Within ML-DFT (r2SCAN), Pt₂Zn (#51) is found to have a net moment of 0.000 μB per atom.
Within ML-DFT (r2SCAN), Sn₃MnO₄ (#166) is found to have a net moment of 0.000 μB per atom.